ML-r²SCAN with hybrid band edges gives the 4H-SiC–amorphous Ba2Sc2O5 interface (remark: a learned potential made the glass; this method failed a lab check) a conduction band offset (insulator minus the semiconductor) of 0.21 eV. ML-r²SCAN with hybrid band edges gives the GaN–amorphous Hf0.6Ga0.4O1.1N0.47 interface (remark: a learned potential made the glass; this method failed a lab check) a conduction band offset (insulator minus the semiconductor) of 1.08 eV. ML-r²SCAN with hybrid band edges gives amorphous Hf0.9Ga0.1O1.95 on 4H-SiC (remark: a learned potential made the glass; this method failed a lab check) a conduction band offset (insulator minus the semiconductor) of 0.83 eV. ML-r²SCAN with hybrid band edges predicts that the 4H-SiC–amorphous Al0.8B0.2O0.33N0.78 interface (remark: a learned potential made the glass; this method failed a lab check) has a conduction band offset (insulator minus the semiconductor) of 0.71 eV. ML-r²SCAN with hybrid band edges gives the Ge–amorphous AlO1.09N0.27 interface (remark: a learned potential made the glass; this method failed a lab check) a conduction band offset (insulator minus the semiconductor) of 2.39 eV. ML-r²SCAN with hybrid band edges predicts that the Ge–amorphous ZnO0.73P0.18 interface (remark: a learned potential made the glass; this method failed a lab check) has a conduction band offset (insulator minus the semiconductor) of 0.41 eV. ML-r²SCAN with hybrid band edges predicts that the 4H-SiC–amorphous Ga0.6Nb0.4O1.9 interface (remark: a learned potential made the glass; this method failed a lab check) has a conduction band offset (insulator minus the semiconductor) of 0.03 eV. ML-r²SCAN with hybrid band edges predicts that the GaAs–amorphous Hf0.9Sc0.1O1.95 interface (remark: a learned potential made the glass; this method failed a lab check) has a conduction band offset (insulator minus the semiconductor) of 2.08 eV. ML-r²SCAN with hybrid band edges gives the InAlAs2–amorphous Si0.9Ga0.1O1.19N0.51 interface (remark: a learned potential made the glass; this method failed a lab check) a conduction band offset (insulator minus the semiconductor) of 2.59 eV. ML-r²SCAN with hybrid band edges gives the Si–amorphous Y0.9Zn0.1O1.45 interface (remark: a learned potential made the glass; this method failed a lab check) a conduction band offset (insulator minus the semiconductor) of 1.48 eV. ML-r²SCAN with hybrid band edges gives the GaN–amorphous Ti0.8Sr0.2O1.8 interface (remark: a learned potential made the glass; this method failed a lab check) a conduction band offset (insulator minus the semiconductor) of 0.96 eV. ML-r²SCAN with hybrid band edges predicts that the ML WSe2–amorphous NdO0.91N0.39 interface (remark: a learned potential made the glass; this method failed a lab check; 4f levels left out) has a conduction band offset (insulator minus the semiconductor) of 1.87 eV.